Note: every value here is a machine-learned estimate of the named method's result; none was calculated or measured. Some random noise has been added.

The ML-estimated HSE06 result for the defect-defect binding energy of the Zn-on-Si substitution and the Zr-on-Si substitution side by side in SiGe (F-43m) (remark: all defects neutral) is about 0.42 eV.
Note on interstitial Pt in the first coordination shell of a single Zr interstitial in Si: binding energy (separated minus paired, all defects neutral) with ML-estimated HSE06 is 0.87 eV.
The ML-estimated HSE06 result for the pair binding strength (energy by which the neutral pair lies below its separate neutral constituents) of a single H atom replacing Ge with the Zr-on-Ge substitution as its nearest neighbour in SiGe, ordered as zinc blende (the real alloy is random) is 2.4 eV.
Here the incremental binding energy (separate cluster and interstitial minus the combined complex, all neutral) for the complex formed when H at an interstitial site joins a single Te4V defect in Ge is given by ML-estimated HSE06 as 1.32 eV.
Applied to the nearest-neighbour pair of the Bi-on-Ge substitution and substitutional Nb on the Ge site in germanium, ML-estimated HSE06 gives the neutral-pair binding energy as 0.6 eV.
